Machine-learning estimates, not calculations

beta-Si3N4, Si on N's site next to Zn on Si's site
functional: estimated HSE06
remark: shallow levels aren't counted
transition level above valence band (+3/+2): 0.91 eV

cubic GaAs, nearest-neighbour configuration of Ti on the Ga sublattice and an interstitial Co atom
functional: estimated HSE06
remark: shallow levels aren't counted
(+1/0) level measured from the valence band maximum: 1.34 eV

hexagonal gallium nitride, Mg-for-Ga substitution neighboring the vanadium interstitial
functional: surrogate HSE06
remark: shallow levels aren't counted
transition level above valence band (+2/+1): 1.81 eV

h-BN, nearest-neighbor pair of a boron vacancy and magnesium at a boron site
functional: surrogate HSE06
remark: shallow levels aren't counted
+1/0 charge-state transition energy above the VBM: 1.07 eV

monoclinic HfO2 [P21/c], complex of carbon replacing a hafnium atom and a Lu_Hf substitution
functional: ML-HSE06
remark: shallow levels aren't counted
position of the +1/0 level above the VBM: 0.71 eV

alpha-Al2O3, extra Cl atom between lattice sites next to one W atom in place of a host Al atom
functional: ML-predicted HSE06
remark: shallow levels aren't counted
E(+3/+2) − E_VBM: 2.04 eV

HfZrO4 [Pc], Ta at a Hf site beside a C atom occupying a Hf site, an ordered alloy
functional: estimated HSE06
remark: shallow levels aren't counted
+4/+3 level, VBM-referenced: 0.43 eV

β-Ga₂O₃ [C2/m], complex formed by a titanium dopant on a gallium site and interstitial vanadium
functional: ML-estimated DFT-HSE06
remark: shallow levels aren't counted
trap level E_t − E_v (2+/+): 3.2 eV

α-quartz SiO2 [P3221], O vacancy beside a Fe_Si substitution
functional: ML-predicted HSE06
remark: shallow levels aren't counted
position of the +2/+1 level above the VBM: 0.07 eV

4H-SiC [P63mc], complex of silver at a silicon site and rhenium on the silicon site
functional: ML-HSE06
remark: shallow levels aren't counted
ε(-2/-3) referenced to the valence band edge: 3.08 eV

baddeleyite (ZrO2), 1NN complex of C substituting for O with a single Cl interstitial
functional: ML-HSE06
remark: shallow levels aren't counted
ε(0/-1) above the valence band maximum: 3.36 eV

bixbyite Y2O3, Ca at an Y site next to substitutional Mg on the Y sublattice
functional: ML-estimated HSE06
remark: shallow levels aren't counted
ε(-1/-2) above the valence band maximum: 1.33 eV

bulk 2H-WSe2, complex of substitutional Cu on the W sublattice and Fe in place of one W atom
functional: estimated HSE06
remark: shallow levels aren't counted
-1/-2 charge-state transition energy above the VBM: 0.92 eV

wurtzite AlN [P63mc], complex of sodium on the aluminum site and a manganese interstitial
functional: estimated HSE06
remark: shallow levels aren't counted
E(+3/+2) − E_VBM: 0.72 eV

tetragonal rutile SnO2, C_Sn-N_i pair
functional: ML-estimated HSE06
remark: shallow levels aren't counted
0/-1 level relative to the VBM: 2.51 eV

tetragonal SrTiO3, nearest-neighbor pair of La at a Ti site and an Al_Sr substitution
functional: ML-estimated HSE06
remark: shallow levels aren't counted
thermodynamic charge transition level (+2/+1) from the valence band: 0.64 eV

hafnon, HfSiO4, nearest-neighbor pair of a N atom occupying an O site and Ga replacing a Si atom
functional: ML-HSE06
remark: shallow levels aren't counted
ε(0/-1) above the valence band maximum: 2.19 eV

bulk 2H-MoS2, Al atom occupying a Mo site next to As substituting for S
functional: ML-HSE06
remark: shallow levels aren't counted
-1/-2 level relative to the VBM: 0.78 eV

zircon (ZrSiO4), substitutional Zn on the Zr sublattice beside B at a Si site
functional: ML-HSE06
remark: shallow levels aren't counted
-1/-2 charge-state transition energy above the VBM: 1.87 eV

CaF2 [Fm-3m], nearest-neighbor pair of a selenium atom occupying a fluorine site and an Al_Ca substitution
functional: surrogate HSE06
remark: shallow levels aren't counted
thermodynamic charge transition level (0/-2) from the valence band: 9.09 eV

germanium, 1NN complex of one Te atom in place of a host Ge atom with an interstitial Na atom
functional: estimated HSE06
remark: shallow levels aren't counted
transition level above valence band (+3/+1): 0.41 eV

quartz-type GeO2, Be_Ge-C_O complex
functional: surrogate HSE06
remark: shallow levels aren't counted
location of ε(+2/+1) above the valence band edge: 2.68 eV

2H-WS2 [P63/mmc], B at a site normally held by W adjacent to an interstitial F atom
functional: estimated HSE06
remark: shallow levels aren't counted
-2/-3 level, VBM-referenced: 1.22 eV

cubic Sc2O3 [Ia-3], nearest-neighbour pair of W substituting for Sc and a single Li atom replacing Sc
functional: surrogate HSE06
remark: shallow levels aren't counted
transition level above valence band (+1/0): 2.92 eV

anatase (TiO2), In_Ti-P_O pair
functional: ML-HSE06
remark: shallow levels aren't counted
+6/+4 charge-state transition energy above the VBM: 1.87 eV

hexagonal La2O3 [P-3m1], Zr in place of one La atom paired with a Cl atom at an interstitial site
functional: ML-HSE06
remark: shallow levels aren't counted
transition level for 0/-2 relative to the VBM: 4.89 eV

bixbyite In2O3, P_In-W_In pair
functional: ML-predicted HSE06
remark: shallow levels aren't counted
+5/+3 charge-state transition energy above the VBM: 1.61 eV

c-Si, Pt_Si-Cu_i pair
functional: ML-HSE06
remark: shallow levels aren't counted
(0/-1) level measured from the valence band maximum: 0.84 eV

orthorhombic Si2N2O, V_N defect and an empty N lattice site on neighbouring sites
functional: surrogate HSE06
remark: shallow levels aren't counted
+1/0 charge-state transition energy above the VBM: 2.29 eV